Output of a DFT surrogate for known or invented materials (not calculations)

According to ML-r2SCAN+U, BCoO3 (Pnma) (at 300 K) has a ρc_v of 2.94 MJ/(m³ K).
At the ML-r2SCAN+U level, Ta2VO7 (P21) (at 300 K) shows a ρc_v of 2.62 MJ/(m³ K).
At the ML-DFT (r2SCAN) level, monoclinic Cu₂MgSiSeS₃ (Cm, monoclinic) (T = 300 K) shows a ρc_v of 1.89 MJ/(m³ K).
According to ML-r2SCAN+rVV10, monoclinic NiMgFeS₃ (P2₁/m, monoclinic) (T = 300 K) has a ρc_v of 2.14 MJ/(m³ K).
At the ML-DFT (r2SCAN) level, Mg2AgAuO4 (C2/m) (at 300 K) shows a ρc_v of 2.67 MJ/(m³ K).
At the ML-DFT (r2SCAN) level, orthorhombic BaCaV₂O₇ (Pnma, orthorhombic) (T = 300 K) shows a ρc_v of 2.06 MJ/(m³ K).
At the ML-r2SCAN+U level, rhombohedral In₂Nb₆VCl₁₈ (R-3, rhombohedral) (T = 300 K) shows a ρc_v of 1.63 MJ/(m³ K).
At the ML-DFT (r2SCAN) level, tetragonal Ca₂GeTiO₆ (P4mm, tetragonal) (T = 300 K) shows a ρc_v of 2.76 MJ/(m³ K).